Surrogate-model predictions

Q: What does ML-estimated hybrid DFT (HSE06) give for the yttrium-fluorine pair (Y_Ga–F_i) in wurtzite GaN?
A: The pair binding energy (positive if bound) for Fermi level at the valence band maximum is 0.55 eV.

Task: estimate the estimated hybrid DFT (HSE06) result for the oxygen-scandium pair (O_Se–Sc_W) in 2H-WSe2 (remark: shallow levels aren't counted).
Answer: (0/-) thermodynamic transition level above the valence band edge 0.24 eV